Crystal, Method, Remark, Predicted optical band gap (Tauc) [eV]
melt-quenched amorphous Zr22.8Hf15.2O33.4N28.5, ML-r2SCAN with HSE06's shift, a learned potential made the glass; this method failed a lab check, 3.10
melt-quenched amorphous Zr-Al-Bi-O (cation ratio Zr:Al:Bi = 65:29:6), ML-r2SCAN with HSE06's shift, a learned potential made the glass; this method failed a lab check, 4.83
amorphous Hf57Pb43 oxide, ML-r2SCAN with HSE06's shift, a learned potential made the glass; this method failed a lab check, 3.33
"melt-quenched amorphous Mg/In/W-doped Ga2O3 (11 cation % Mg, 5 cation % In and 5 cation % W)", ML-r2SCAN with HSE06's shift, a learned potential made the glass; this method failed a lab check, 3.69
melt-quenched amorphous Si38.6Ca5.3O3.4N52.8, ML-r2SCAN with HSE06's shift, a learned potential made the glass; this method failed a lab check, 4.51
melt-quenched amorphous Zr25.3Al7.7Y5.4O44.4N17.3, ML-r2SCAN with HSE06's shift, a learned potential made the glass; this method failed a lab check, 3.59
melt-quenched amorphous Bi-La-W-Te-O (cation ratio Bi:La:W:Te = 46:28:16:10), ML-r2SCAN with HSE06's shift, a learned potential made the glass; this method failed a lab check, 3.52
"melt-quenched amorphous germanium-antimony-selenium (5 at.% Ge, 53 at.% Sb and 42 at.% Se)", ML-r2SCAN with HSE06's shift, a learned potential made the glass; this method failed a lab check, 0.61
amorphous As38Sb19S23Te20, ML-r2SCAN with HSE06's shift, a learned potential made the glass; this method failed a lab check, 0.92
melt-quenched amorphous Si22Al18.7O33.8N25.5, ML-r2SCAN with HSE06's shift, a learned potential made the glass; this method failed a lab check, 5.18
melt-quenched amorphous Zr24.6Ba7.1Si5.6O53.3N9.4, ML-r2SCAN with HSE06's shift, a learned potential made the glass; this method failed a lab check, 4.01
melt-quenched amorphous Ti24.7Al12.7O50.7N11.9, ML-r2SCAN with HSE06's shift, a learned potential made the glass; this method failed a lab check, 3.52
melt-quenched amorphous Si-doped Ta2O5 (3 cation % Si), ML-r2SCAN with HSE06's shift, a learned potential made the glass; this method failed a lab check, 4.68
melt-quenched amorphous Lu-Hf-Te-Zr-O (cation ratio Lu:Hf:Te:Zr = 55:31:7:7), ML-r2SCAN with HSE06's shift, a learned potential made the glass; this method failed a lab check, 4.66
"amorphous YBiON (46.1 at.% Y, 2.9 at.% Bi, 5.6 at.% O and 45.3 at.% N)", ML-r2SCAN with HSE06's shift, a learned potential made the glass; this method failed a lab check, 2.51
melt-quenched amorphous Y-Hf-Al-O (cation ratio Y:Hf:Al = 50:27:23), ML-r2SCAN with HSE06's shift, a learned potential made the glass; this method failed a lab check, 5.61
amorphous N74B13Zr13 oxide, ML-r2SCAN with HSE06's shift, a learned potential made the glass; this method failed a lab check, 4.43
amorphous As35Ge34Se31, ML-r2SCAN with HSE06's shift, a learned potential made the glass; this method failed a lab check, 0.82
melt-quenched amorphous Ta-Pb-O (cation ratio Ta:Pb = 68:32), ML-r2SCAN with HSE06's shift, a learned potential made the glass; this method failed a lab check, 4.21
"melt-quenched amorphous aluminum-hafnium-sulfur (40 at.% Al, 29 at.% Hf and 31 at.% S)", ML-r2SCAN with HSE06's shift, a learned potential made the glass; this method failed a lab check, 2.73
amorphous Si95Zr5 oxynitride with 44% N, ML-r2SCAN with HSE06's shift, a learned potential made the glass; this method failed a lab check, 4.14
amorphous Sn54Zr22Hf14In10 oxide, ML-r2SCAN with HSE06's shift, a learned potential made the glass; this method failed a lab check, 3.35
melt-quenched amorphous Zr-Hf-Nb-O (cation ratio Zr:Hf:Nb = 42:36:22), ML-r2SCAN with HSE06's shift, a learned potential made the glass; this method failed a lab check, 4.43
amorphous Zr47Hf41Mo12 oxide, ML-r2SCAN with HSE06's shift, a learned potential made the glass; this method failed a lab check, 4.08
amorphous Si38Zr29B17Ta16 oxynitride with 60% N, ML-r2SCAN with HSE06's shift, a learned potential made the glass; this method failed a lab check, 3.36
amorphous Hf61Y28Al7C4 oxide, ML-r2SCAN with HSE06's shift, a learned potential made the glass; this method failed a lab check, 5.44
"melt-quenched amorphous germanium-tellurium-selenium (30 at.% Ge, 31 at.% Te and 39 at.% Se)", ML-r2SCAN with HSE06's shift, a learned potential made the glass; this method failed a lab check, 0.95
melt-quenched amorphous Si-Al-O (cation ratio Si:Al = 50:50), ML-r2SCAN with HSE06's shift, a learned potential made the glass; this method failed a lab check, 6.28
amorphous Nb34Se18Te48, ML-r2SCAN with HSE06's shift, a learned potential made the glass; this method failed a lab check, 1.39
melt-quenched amorphous Al-Si-Y-O (cation ratio Al:Si:Y = 53:33:14), ML-r2SCAN with HSE06's shift, a learned potential made the glass; this method failed a lab check, 6.27
melt-quenched amorphous Hf-Ti-La-O (cation ratio Hf:Ti:La = 47:40:13), ML-r2SCAN with HSE06's shift, a learned potential made the glass; this method failed a lab check, 4.33
melt-quenched amorphous Si21.2Ge17.3O30.8N30.8, ML-r2SCAN with HSE06's shift, a learned potential made the glass; this method failed a lab check, 4.06